Q: What does ML-HSE06 hybrid DFT give for PbBiO5P (space group P-1)?
A: The optical permittivity ε_opt is 3.92.

Q: What does ML-r2SCAN+rVV10 on a learned potential's paths give for Sb migration by the vacancy mechanism in Sb2Au (space group R-3m) (path: the easiest)?
A: The E_mig is 0.53 eV.

Task: estimate the ML-r2SCAN meta-GGA result for a Ta3Sn contact on silicon(110), with segregated B.
Answer: energy per unit interface area 0.49 J/m²

Task: estimate the ML-r2SCAN meta-GGA result for a LaIr5 contact on In2AsP(110).
Answer: energy per unit interface area -0.63 J/m²

Task: estimate the ML-r2SCAN meta-GGA result for Ca4Li2SbAsO2 (space group P4/mmm).
Answer: electronic dielectric permittivity ε_el (r2SCAN meta-GGA) 6.92

Q: What does ML-HSE06 hybrid DFT give for Li2SrAg2Sb2 (lithium strontium silver antimonide) (space group R-3m)?
A: The estimated E_g is 0.26 eV.

Q: What does ML-r2SCAN+rVV10 give for Y3GaC3 (space group Pmma)?
A: The compression modulus is 93 GPa.

Task: estimate the ML-r2SCAN meta-GGA result for a Ti2Ga contact on aluminum antimonide (110).
Answer: energy per unit interface area 0.82 J/m²

Task: estimate the ML-r2SCAN+rVV10 result for the (101) surface plane of TlAgSe (thallium silver selenide) (space group P21/m).
Answer: ionisation energy 4.20 eV

Task: estimate the ML-HSE06 + SOC result for the Si0.5625Ge0.4375/Si0.59375Ge0.40625 heterojunction, (001) orientation, at the in-plane lattice constant of Si (remark: this method failed a lab check).
Answer: barrier height for holes going from Si0.5625Ge0.4375 to Si0.59375Ge0.40625 0.03 eV

Q: What does ML-r2SCAN+rVV10 with HSE06 band edges give for molybdenum diselenide (0001) with an indium antimonide (110) overlayer?
A: The barrier height for holes going from InSb to MoSe2 is 0.66 eV.

Task: estimate the ML-r2SCAN+rVV10 with HSE06 band edges result for zinc-blende boron nitride (110) with a strontium cyanamide (11-20) overlayer.
Answer: barrier height for holes going from SrCN2 to BN 0.25 eV